Surrogate-model predictions

compound, space group, system, functional, remark, result
"crystalline InGaZnO4, with Ga and Zn ordered in rows", -, Re on the Zn sublattice directly beside substitutional F on the O site, surrogate HSE06, shallow levels aren't counted, ε(+3/+2) − E_V 2.21 eV
rutile GeO2, -, In_Ge-Zn_Ge complex, ML-predicted HSE06, shallow levels aren't counted, ε(-2/-3) referenced to the valence band edge 1.84 eV
wurtzite AlN, P63mc, In-on-Al substitution paired with one S atom in place of a host N atom at nearest-neighbour distance, ML-HSE06, -, "complex binding energy, In_Al(0) + S_N(+1) → In_Al–S_N(+1) -0.08 eV"
HfZrO4, Pc, "nearest-neighbor pair of an O atom at an interstitial site and Mg at a Zr site, an ordered alloy", ML-estimated HSE06, -, binding energy (positive if they attract) (Mg_Zr(-2) + O_i(0) → Mg_Zr–O_i(-2)) 0.49 eV